Estimates, from a fitted model

ML-estimated optical refractive index
Sr2SiH2O5 = 1.64
MgBiB3I2O12 = 1.92
CuH4Sn2(ClO2)2 (P4mm) = 1.87
La3Sc5O12 = 2.08
Zn0.405Sr0.336Ba0.2331Ca0.0259F2 = 1.48
Rb2Na3InS4 = 1.91
Cd3Zn2P2H4CO14 = 1.71
K2PtBa4P4 = 3.06